Surrogate-model predictions

3C-SiC [F-43m], Ga on the C sublattice as a nearest neighbour of substitutional B on the C site
functional: ML-HSE06
remark: shallow levels aren't counted
+2/+1 level relative to the VBM: 0.16 eV

baddeleyite (ZrO2), Cl_O-Fe_i complex
functional: ML-predicted HSE06
remark: shallow levels aren't counted
transition level for +2/+1 relative to the VBM: 3.4 eV

α-Al2O3, Fe occupying one Al site next to the I-on-O substitution
functional: estimated HSE06
remark: shallow levels aren't counted
0/-1 thermodynamic level (from VBM): 6.69 eV

zinc-blende GaAs, calcium on the gallium site paired with a fluorine atom occupying an arsenic site
functional: ML-HSE06
complex binding energy, Ca_Ga(-1) + F_As(+2) → Ca_Ga–F_As(+1): 1.8 eV

monoclinic HfO2, Be at an interstitial site and Ta at a site normally held by Hf side by side
functional: estimated HSE06
binding energy (Fermi level at the host's own trapped hole's level): -0.35 eV

cubic BN, Se in place of one N atom next to substitutional Si on the B sublattice
functional: surrogate HSE06
binding energy of the complex formed via Se_N(+1) + Si_B(+1) → Se_N–Si_B(+2): -1.51 eV

wurtzite AlN, As at a N site next to Nb on the Al site
functional: estimated HSE06
binding energy of the complex formed via As_N(0) + Nb_Al(+2) → As_N–Nb_Al(+2): 0.57 eV

Hf0.5Zr0.5O2 in hafnia's polar orthorhombic form, with Hf and Zr in alternate (001) planes, S substituting for O as a nearest neighbour of one Sc atom in place of a host Zr atom
functional: ML-estimated HSE06
binding energy of the complex formed via S_O(+6) + Sc_Zr(+1) → S_O–Sc_Zr(+7): 1.94 eV

hexagonal GaN, extra, interstitial Li atom beside a F interstitial
functional: ML-HSE06
remark: shallow levels aren't counted
+2/0 charge-state transition energy above the VBM: 0.28 eV

zinc-blende ZnTe, In interstitial with charge +1
functional: surrogate r2SCAN
rate-limiting migration barrier: 0.97 eV

alpha-quartz SiO2 [P3221], Nb_Si substitution beside substitutional B on the Si sublattice
functional: ML-estimated HSE06
binding energy when E_F lies at the conduction band's bottom: -0.49 eV

anatase (TiO2), Ag_Ti-V_Ti pair
functional: ML-estimated HSE06
binding energy for E_F pinned at the host's own trapped hole's level: 1.07 eV

wurtzite ZnO [P63mc], Ni on Zn's site next to Ti on Zn's site
functional: ML-predicted HSE06
binding energy, neutral complex from neutral partners: 0.02 eV

diamond cubic Si [Fd-3m], Na interstitial immediately neighbouring Si at an interstitial site
functional: ML-estimated HSE06
binding energy (positive if they attract) (Na_i(+1) + Si_i(+2) → Na_i–Si_i(+3)): -0.43 eV

rutile SnO2, nearest-neighbour configuration of Nb substituting for Sn and the C_O substitutional defect
functional: surrogate HSE06
remark: shallow levels aren't counted
position of the 0/-1 level above the VBM: 2.84 eV

InP, Au_int in the -1 charge state, zinc-blende
functional: ML-estimated HSE06
migration barrier: 0.74 eV

periclase (MgO), complex of In in place of one Mg atom and a Li atom occupying a Mg site
functional: ML-HSE06
binding energy of the complex formed via In_Mg(0) + Li_Mg(-1) → In_Mg–Li_Mg(-1): 0.06 eV

Si2N2O [Cmc21], interstitial C diffusion, orthorhombic, charge -2
functional: ML-HSE06
migration enthalpy: 2 eV

bixbyite In2O3, complex of beryllium in place of one indium atom and phosphorus at an oxygen site
functional: ML-HSE06
complex binding energy, Be_In(-1) + P_O(+1) → Be_In–P_O(0): 1.73 eV